Estimates, from a fitted model

Columns: ML-estimated highest phonon frequency [cm⁻¹]; ML-estimated bulk modulus [GPa]
In0.15Ga0.85Sb | 230 55
MnCl2O6 (P212121) | 1100 14.5
CdK2N2 | 860 30.7
Y3Al5S12 | 480 73
GaGeTe3 | 300 35.1
Fe3Ga2Se2S10 | 440 36.8
Zn0.1Ti0.9C0.95 (Fm-3m) | 680 229
Sr0.2Cd0.8S (F-43m) | 290 57
MgGeSe3 (R-3) | 320 42.6
GdBi2Cu | 150 64
MnPZr3 | 350 133
Al2CuS4 | 450 87
KN | 1400 21.1
ZnNb2Sr3O9 | 820 146
TiGaFeSnO6 | 750 164
PtCoYb2O6 | 640 184
Co4Ga2O9 (P-3c1) | 710 230
La3MoCl3O6 | 800 84
Ca2TeO3 | 590 76
Bi0.9Nd0.1VO4 | 920 79
B5Mo | 990 247
Ba2Ca0.85Sr0.15WO6 (Fm-3m) | 850 122
Sr0.15Ba0.85SeO4 | 930 50
Zn0.15As2Cd2.85 | 220 57
Gd2Na2B2SeO10 | 1200 96
TaRbP2 | 480 29.3
CaRu0.6Pd0.4O3 | 700 147
Cr3V4O19 | 1000 36.5
La2Co2Se5S | 300 66
AuCNO | 2300 15.3
AuC0.9Si0.1As | 1200 54
AlMg2Ge2 | 310 60